Estimated by a model fitted to DFT

4H-SiC, N_{i} diffusion, doubly negative / estimated r2SCAN meta-GGA / migration barrier 2.26 eV
In1 P1, magnesium-on-indium substitution complexed with a lanthanum-on-indium substitution / ML-predicted HSE06 hybrid DFT / binding energy of the complex for La_{In}^0 + Mg_{In}^- → (La_{In}-Mg_{In})^- (positive means attraction) 0.03 eV
rutile SnO2 (space group P42/mnm), Hf on Sn's site next to Si on O's site / surrogate HSE06 hybrid DFT / binding energy of the complex for Hf_{Sn}^0 + Si_{O}^6+ → (Hf_{Sn}-Si_{O})^6+ (positive means attraction) 0.69 eV
monoclinic ZrO2 (space group P21/c), Al on Zr's site next to interstitial vanadium (V, which isn't a vacancy) / ML-predicted HSE06 hybrid DFT (remark: shallow levels aren't counted) / trap level Et − Ev (3+/2+) 0.22 eV